# Neural-network predictions for possibly hypothetical materials

With ML-r2SCAN with hybrid band edges, we obtain for the a-Lu0.7Si0.3O1.65/4H-SiC interface (remark: a learned potential made the glass; this method failed a lab check) an electron barrier of 1.02 eV.

Calculations on the a-Y0.6Si0.4O1.7/InGaP2 interface with ML-r2SCAN with hybrid band edges (remark: a learned potential made the glass; this method failed a lab check) yield an electron barrier of 2.47 eV.

Calculations on the a-Ti0.8Si0.2S1.2/ML WSe2 interface with ML-r2SCAN with hybrid band edges (remark: a learned potential made the glass; this method failed a lab check) yield an electron barrier of 0.33 eV.

Calculations on the a-Al0.9Sn0.1O1.55/ML WS2 interface with ML-r2SCAN with hybrid band edges (remark: a learned potential made the glass; this method failed a lab check) yield an electron barrier of 0.87 eV.

Calculations on the a-Lu2Sr2O5/GaN interface with ML-r2SCAN with hybrid band edges (remark: a learned potential made the glass; this method failed a lab check) yield an electron barrier of 1.37 eV.

With ML-r2SCAN with hybrid band edges, we obtain for the a-Sn0.6La0.4O1.31N0.33/ML WS2 interface (remark: a learned potential made the glass; this method failed a lab check) an electron barrier of 0.70 eV.

Calculations on the a-Pr0.8B0.2O1.5/GaN interface with ML-r2SCAN with hybrid band edges (remark: a learned potential made the glass; this method failed a lab check; 4f levels left out) yield an electron barrier of 1.82 eV.

Calculations on the a-Hf0.6Ti0.4O2/ML MoSe2 interface with ML-r2SCAN with hybrid band edges (remark: a learned potential made the glass; this method failed a lab check) yield an electron barrier of 0.91 eV.

With ML-r2SCAN with hybrid band edges, we obtain for the a-Y0.9Ge0.1O1.55/InGaSb2 interface (remark: a learned potential made the glass; this method failed a lab check) an electron barrier of 2.70 eV.

Calculations on the a-Zr0.8Ti0.2O2/ML WSe2 interface with ML-r2SCAN with hybrid band edges (remark: a learned potential made the glass; this method failed a lab check) yield an electron barrier of 0.68 eV.

With ML-r2SCAN with hybrid band edges, we obtain for the a-Ga0.7Ti0.3O1.65/Ge interface (remark: a learned potential made the glass; this method failed a lab check) an electron barrier of 1.30 eV.

Calculations on the a-Tb0.9Zr0.1O1.55/GaN interface with ML-r2SCAN with hybrid band edges (remark: a learned potential made the glass; this method failed a lab check; 4f levels left out) yield an electron barrier of 1.33 eV.